Task: estimate the ML-r2SCAN meta-GGA result for the (11-24) facet of hexagonal ThTiSi (P63/mmc).
Answer: E_surf 1.53 J/m²

Task: estimate the ML-r2SCAN+rVV10 result for orthorhombic K6Be3Bi4P4 (Pna21).
Answer: estimated energy gap 0.63 eV

Q: What does ML-r2SCAN meta-GGA give for Li4CO4 (P-1) (at 300 K)?
A: The κ_L (isotopically pure) is 6.9 W/m-K.

Task: estimate the ML model of a learned potential result for amorphous Ta73Si27 oxynitride with 21% N.
Answer: density 5.91 g/cc